Surrogate-model predictions for known or invented materials:

orthorhombic Cs2Pd3S4 in Fmmm | ML-DFT-HSE06 | ε_inf 5.5
β-AlGaO3/β-Al0.75Ga1.25O3 on β-Al0.5Ga1.5O3(−201) | an ML model of a dielectric-dependent hybrid + spin-orbit coupling (remark: this method failed a lab check) | VBO (β-AlGaO3 − β-Al0.75Ga1.25O3) -0.1 eV
interface between crystalline MoVN2 and a-ZrO2, interfacial oxygen 2 nm⁻² | ML-DFT-r2SCAN (remark: a learned potential made the glass) | unrelaxed work of adhesion 3.2 J/m2
BaLaCuS3 in Pnma | ML-r2SCAN and r2SCAN+rVV10 | low-frequency dielectric constant 14
fcc Al, Ta as a dilute alloying solute | ML-DFT-r2SCAN | enthalpy of solution from the pure element -0.7 eV
monoclinic Sr2Pt2As in C2/c | ML-DFT-r2SCAN | ħω_p 2.3 eV
amorphous Nb59Hf33Zr8 oxide | ML-r2SCAN with HSE06's shift (remark: a learned potential made the glass; this method failed a lab check) | predicted band gap energy by the Tauc method 4.3 eV
amorphous Te46As23Se19Sb12 | ML-r2SCAN with HSE06's shift (remark: a learned potential made the glass; this method failed a lab check) | predicted band gap energy by the Tauc method 0.8 eV
orthorhombic LiAl2NbW2N6 in Cmc21 | ML-DFT-r2SCAN | bulk elastic modulus 272 GPa
amorphous La2O3–SiO2–TiO2 (46 mol% La2O3, 42.3 mol% SiO2, 11.7 mol% TiO2) | ML-DFT-r2SCAN (remark: a learned potential made the glass) | formation energy per atom (ΔE_f) -3.5 eV/atom
(105) tetragonal Zn2Nb2Se5 surface in P4/mmm | ML-DFT-r2SCAN | work function φ 4.8 eV
(211) cubic Mn4Ni7Ge6 surface in Im-3m | ML-DFT-r2SCAN | work function φ 4.5 eV
InGa3P4 in P-43m, Mg on Ga's site | an ML model of the study of a defect (r2SCAN, against HSE06's band edges) (remark: further charges may be stable) | formation energy of the defect with the Fermi level at mid-gap, under growth conditions that favour it 0.2 eV
GaSb(100) covered by CaTi2O4(021) | ML-r2SCAN+rVV10 (remark: this method failed a lab check) | interfacial work of separation 1.4 J/m2
ZnAs2(100) covered by Cu2ZnGeS4(001) | ML-r2SCAN+rVV10 (remark: this method failed a lab check) | interfacial work of separation 0.7 J/m2
F impurity in Rh at T = 400 K | ML-DFT-r2SCAN | Gibbs free energy of grain boundary segregation -1.4 eV